Values estimated by a neural network for real and hypothetical materials (not calculations)

ML-DFT (r2SCAN) run on AlGaN2 (10-10)–Ni3Al interface finished: γ_int = 1.99 J/m^2
ML-DFT (r2SCAN) run on c-BN (110)–NiB interface finished: γ_int = 3.70 J/m^2
ML-DFT (r2SCAN) run on VIr on β-Ga2O3(100) finished: γ_int = 0.99 J/m^2
ML-DFT (r2SCAN) run on Ge (100)–TiCu interface finished: γ_int = -0.26 J/m^2
ML-DFT (r2SCAN) run on CdTe (001)–Ta5Sb4 interface finished: γ_int = 0.87 J/m^2
ML-DFT (r2SCAN) run on Si (100)–MoP interface, with Cl segregation finished: γ_int = 1.25 J/m^2
ML-DFT (r2SCAN) run on AlAs (001)–Ir interface finished: γ_int = 0.68 J/m^2
ML-DFT (r2SCAN) run on H-terminated diamond (100)–ScCu interface finished: γ_int = 1.47 J/m^2
ML-DFT (r2SCAN) run on BAs (110)–MoB interface finished: γ_int = 2.12 J/m^2
ML-DFT (r2SCAN) run on CdZnTe2 (110)–Ti5Si3 interface finished: γ_int = 0.98 J/m^2
ML-DFT (r2SCAN) run on c-BN (001)–CoSi interface finished: γ_int = 4.41 J/m^2
ML-DFT (r2SCAN) run on H-terminated diamond (111)–Pt3In interface finished: γ_int = 0.23 J/m^2
ML-DFT (r2SCAN) run on 4H-SiC (0001)–ScCu interface finished: γ_int = 1.00 J/m^2
ML-DFT (r2SCAN) run on Ga2AsP (001)–TiB2 interface finished: γ_int = 2.07 J/m^2
ML-DFT (r2SCAN) run on 4H-SiC (0001)–YGa6 interface finished: γ_int = 1.49 J/m^2
ML-DFT (r2SCAN) run on Ca5Si3 on GaAs(110) finished: γ_int = -0.61 J/m^2
ML-DFT (r2SCAN) run on Ge (111)–ErAu interface finished: γ_int = 0.09 J/m^2
ML-DFT (r2SCAN) run on ZnO (10-10)–Be2Fe interface finished: γ_int = -0.72 J/m^2
ML-DFT (r2SCAN) run on Ge (110)–Mg2Cu interface finished: γ_int = 0.46 J/m^2
ML-DFT (r2SCAN) run on Ni2Ge on ZnSe(001) finished: γ_int = 1.32 J/m^2
ML-DFT (r2SCAN) run on Si (100)–Ni2In3 interface, with Ba segregation finished: γ_int = 0.54 J/m^2
ML-DFT (r2SCAN) run on Si (110)–CuZn interface finished: γ_int = 1.02 J/m^2
ML-DFT (r2SCAN) run on GaAs (100)–Ti3Pt interface finished: γ_int = 0.15 J/m^2
ML-DFT (r2SCAN) run on MoRh3 on AlP(001) finished: γ_int = 0.47 J/m^2
ML-DFT (r2SCAN) run on TiSi on AlGaSb2(001) finished: γ_int = 1.17 J/m^2
ML-DFT (r2SCAN) run on 6H-SiC (0001)–Nb3Pt interface finished: γ_int = 1.62 J/m^2
ML-DFT (r2SCAN) run on AlGaN2 (0001)–PdSb2 interface finished: γ_int = 1.73 J/m^2
ML-DFT (r2SCAN) run on Si (100)–YAg interface, with Al segregation finished: γ_int = -0.30 J/m^2
ML-DFT (r2SCAN) run on NbCr2 on AlSb(001) finished: γ_int = 0.88 J/m^2
ML-DFT (r2SCAN) run on CdZnTe2 (110)–Y5Si3 interface finished: γ_int = -0.66 J/m^2
ML-DFT (r2SCAN) run on CdZnTe2 (001)–ErSi interface finished: γ_int = -0.12 J/m^2
ML-DFT (r2SCAN) run on HfOs on BAs(110) finished: γ_int = 1.10 J/m^2